Machine-learning estimates, not calculations

With estimated r2SCAN, we obtain for Zr substituting Rh and migrating via a Rh vacancy in Rh (fcc) an activation energy for migration of 1.88 eV.
With ML-estimated r2SCAN, we obtain for S migration by the interstitial mechanism in SiC (P63mc) (4H, charge -2) a migration barrier of 1.49 eV.
Calculations on Mn on C moving with a neighbouring V_C [+2] in diamond with estimated r2SCAN yield a kinetic barrier to long-range diffusion of 8.22 eV.
Calculations on the 0 state of interstitially diffusing Si in InGaAs2 (ordered zinc-blende) with ML-predicted r2SCAN yield a migration barrier of 0.57 eV.
Calculations on vacancy-mediated Te diffusion in TaN (P-6m2) (WC-type, on Ta's site, paired with a vacancy of Ta) with estimated r2SCAN yield a migration barrier of 3.72 eV.
Calculations on As on O moving with a neighbouring V_O in the +3 charge state in ZrSiO4 (zircon-type) with ML-r2SCAN yield a rate-limiting migration barrier of 2.72 eV.
Calculations on vacancy-mediated Li diffusion in Sc2O3 (Ia-3) (bixbyite, on Sc's site, paired with a vacancy of Sc, charge -5) with ML-predicted r2SCAN yield a migration barrier of 1.88 eV.
Calculations on Cr on interstitial sites, q = +4 in Hf0.5Zr0.5O2 in hafnia's polar orthorhombic form, with Hf and Zr in alternate (001) planes with ML-estimated r2SCAN yield a migration barrier of 2.27 eV.
With ML-estimated HSE06, we obtain for the interstitial Mg atom with charge 0 in Si (diamond-cubic) a migration energy of 1.31 eV.
With surrogate r2SCAN, we obtain for N interstitial carrying total charge 0 in rutile GeO2 a migration enthalpy of 1.22 eV.
With ML-HSE06, we obtain for the Be_Sn–V_Sn complex [-6] in rutile SnO2 an energy barrier for diffusion (excluding formation) of 1.73 eV.
With ML-predicted r2SCAN, we obtain for interstitially diffusing Cu with charge 0 in Y3Al5O12 (Ia-3d) (garnet) a diffusion barrier of 0.39 eV.
With ML-estimated r2SCAN, we obtain for Co migration by the interstitial mechanism in Y2O3 (Ia-3) (bixbyite, charge +3) a diffusion barrier of 1.49 eV.
Calculations on the C interstitial, q = +4 in In2O3 (bixbyite) with estimated HSE06 yield a diffusion barrier of 1.81 eV.
With ML-estimated r2SCAN, we obtain for S migration by the interstitial mechanism in CdTe (F-43m) (zinc-blende, charge +2) an energy barrier for diffusion (excluding formation) of 0.7 eV.
Calculations on vacancy-mediated F diffusion in SiO2 (P3221) (α-quartz, on O's site, paired with a vacancy of O, charge +3) with ML-estimated HSE06 yield a long-range migration barrier of 3.38 eV.